Machine-learning estimates, not calculations

Task: estimate the ML-HSE06 result for a Bi substitutional on Si complexed with a Ge substitutional on Si in 4H-SiC (remark: shallow levels aren't counted).
Answer: E_c − ε(+/-) 0.71 eV